Within ML-r²SCAN, the NiTl/a-HfO₂ interface, with 4.5 O/nm² at the interface (remark: a learned potential made the glass) is found to have an unrelaxed work of adhesion of 1.7 J/m².
Within ML-HSE, Ga₄H₈P₆ (space group Pc) is found to have an estimated energy gap of 3.0 eV.